A fitted model's guesses for possibly hypothetical materials (not simulated directly)

ML-HSE06 hybrid DFT run on Li2FeCl4 (space group Cmmm) finished: estimated band gap = 3.92 eV
ML-r2SCAN meta-GGA run on Ni3GaB2 (space group C2/m) finished: bulk modulus = 213 GPa
ML-r²SCANh run on wurtz-stannite Li2CdGeS4 finished: static dielectric constant = 7.3
ML-r2SCAN meta-GGA run on PbGe2S6 (space group P-31m) finished: formation energy = -0.24 eV/atom